Surrogate-model predictions

| compound | functional | work of separation [J/m²] |
|---|---|---|
| Im-3m V(100) on R-3m PdCoO2(0001) | ML-estimated r2SCAN+rVV10 | 5.53 |